Machine-learning estimates, not calculations

Compound, Symmetry, Case, Theory, Remark, Result
silicon, -, C_i-Co_i complex, surrogate HSE06, shallow levels aren't counted, "+1/0 level, VBM-referenced 0.53 eV"
rhombohedral LaAlO3, -, Be at a site normally held by Al adjacent to Mn substituting for La, surrogate HSE06, shallow levels aren't counted, +1/0 charge-state transition energy above the VBM 0.89 eV
polar orthorhombic HfO2, -, nearest-neighbour configuration of the N_O substitutional defect and Nb on the Hf sublattice, ML-HSE06, shallow levels aren't counted, -2/-3 charge-state transition energy above the VBM 5.72 eV
"zircon, ZrSiO4", -, nearest-neighbor pair of a Na atom at an interstitial site and a P_Si substitution, ML-HSE06, shallow levels aren't counted, ε(+2/0) − E_V 4.91 eV
diamond, -, As_C-Cu_i pair, ML-predicted HSE06, shallow levels aren't counted, energy of the +2/+1 transition above the valence band top 1.96 eV
monoclinic ZrO2, -, interstitial Cr directly beside a single Hf atom replacing Zr, ML-HSE06, shallow levels aren't counted, +1/0 ionization level above the VBM 3.91 eV
molybdenite (MoS2), P63/mmc, vacant Mo site and one K atom in an interstitial position side by side, ML-estimated HSE06, shallow levels aren't counted, ε(0/-1) above the valence band maximum 0.34 eV
zinc-blende GaAs, -, nearest-neighbour pair of Li at an interstitial site and one Si atom in place of a host Ga atom, estimated HSE06, shallow levels aren't counted, thermodynamic +2/0 level above the valence band 1.22 eV
cubic BN, -, nearest-neighbor pair of a Li interstitial and interstitial H, estimated HSE06, shallow levels aren't counted, energy of the +2/0 transition above the valence band top 2.9 eV
InGaZnO4, P2/m, "Ba atom occupying a Ga site paired with Si at a Zn site, an ordered alloy", estimated HSE06, shallow levels aren't counted, thermodynamic +2/+1 level above the valence band 0.64 eV
β-Ga2O3, -, Ge on Ga's site next to Re on Ga's site, ML-predicted HSE06, shallow levels aren't counted, +4/+3 ionization level above the VBM 1.14 eV
β-Si3N4, -, P on Si's site next to Zr on Si's site, ML-predicted HSE06, shallow levels aren't counted, ε(-1/-2) above the valence band maximum 4.73 eV